Machine-learning estimates for known or invented materials.

With ML-HSE06, we obtain for oxygen-site chlorine in orthorhombic Cs3IO5 (Cmcm, No. 63) (remark: further charges may be stable) a trap level Et − Ev (0/-) of 2.42 eV.
With ML-r²SCAN+rVV10, we obtain for amorphous ZrO2–TiO2–SrO (77 mol% ZrO2, 18 mol% TiO2, 5 mol% SrO) (remark: a learned potential made the glass) a mass per unit volume of 5.19 g/cm³.
Calculations on TiAl (101) bonded to Mo-terminated Mo3Si (001) (A15 type) with ML-r²SCAN+rVV10 (remark: this method failed a lab check) yield a work of separation of 3.80 J m⁻².
Calculations on orthorhombic Sr(IO3)F (P212121, No. 19) with ML-HSE06 yield a high-frequency relative permittivity of 2.96.
Calculations on amorphous Zr68Co32 oxide with ML-r²SCAN+rVV10 (remark: a learned potential made the glass) yield a ΔEf of -3.20 eV per atom.
Calculations on Fm-3m Cs2PbCl6(111) on Pmn21 Cu2HgSiSe4(010) with ML-r²SCAN+rVV10 (remark: this method failed a lab check) yield a work of separation of 0.34 J m⁻².
Calculations on amorphous SiO2/HfO2 with a mixed-oxide dipole layer (75% Y, 25% Ti) with ML-r2SCAN (remark: a learned potential made the glass; this method failed a lab check; the HfO2 is largely crystalline) yield a gate threshold voltage shift of -0.276 V.
Calculations on a vacancy on the antimony sublattice in trigonal RaMg2Sb2 (P-3m1, No. 164) with ML-HSE06 (remark: further charges may be stable) yield a trap level Et − Ev (+/0) of 1.34 eV.
Calculations on potassium-site strontium in hexagonal K4BeAs2 (P63/mmc, No. 194) with ML-r²SCAN+rVV10 with HSE06 band edges (remark: further charges may be stable) yield a trap level Et − Ev (+/0) of 1.38 eV.
Calculations on tetragonal Co2Ag3 (I4/mmm, No. 139) with ML-PBEsol yield a resistivity ρ at 300 K of 3.84 micro-ohm cm.
Calculations on Sn on Sb's site in Be2SbN3 (Cmc21) with ML-r²SCAN with HSE06 band edges (remark: further charges may be stable) yield a trap level Et − Ev (0/-) of 0.63 eV.
Calculations on BaTa2Te4 (Pbcm) (temperature: 300) with ML-r2SCAN yield a lattice contribution to the thermal conductivity at 300 K (directional average, single isotope per element, r2SCAN + BTE) of 2.19 W m⁻¹ K⁻¹.
With ML-r2SCAN, we obtain for KPd2 (P63/mmc) a ΔHf of -0.05 eV per atom.
With ML-r²SCAN+U and HSE06, we obtain for Zn6Cr3Fe3Sb3O23 (P21/c) a high-frequency relative permittivity of 4.48.
Calculations on Cr-doped Ti at 550 K with ML-r2SCAN yield a free energy change per solute atom on segregation from the bulk to grain boundaries of -0.18 eV.
With ML-r²SCAN, from the Fermi surface, we obtain for orthorhombic LaTaY2 (Cmcm, No. 63) an average plasma frequency of 2.46 eV.